{"compound": "BaMnCu2PO8", "space_group": "#2", "method": "ML-r²SCAN+U", "elastic modulus (E) [GPa]": 102}
{"compound": "Ca2RhF7", "space_group": "#14", "method": "ML-r²SCAN shifted to the HSE06 gap", "Abbe number Vd": 57.8}
{"compound": "LaGa13", "space_group": "#11", "method": "ML-r²SCAN", "total solar absorptance of an opaque surface [%]": 22.0}
{"compound": "BaAgAuGeS4", "space_group": "C2", "method": "ML-r²SCAN+rVV10 and r²SCAN", "frequency of the highest polar LO mode [cm-1]": 411}
{"compound": "Zr3TiZn4Pt8", "space_group": "#225", "method": "ML-r²SCAN", "Im(ε) at 633 nm": 11.9}
{"compound": "Na2Ge2Te5Se", "space_group": "#12", "method": "ML-r²SCAN+rVV10", "Debye temperature [K]": 152}
{"compound": "Y2GeS4", "space_group": "Fd-3m", "system": "at 300 K", "method": "ML-r²SCAN+rVV10", "percentage of κ_lat carried by phonon coherences": 11.7}
{"compound": "Si12H12N2Se2", "space_group": "#2", "method": "ML-HSE", "estimated direct gap Eg^dir [eV]": 2.67}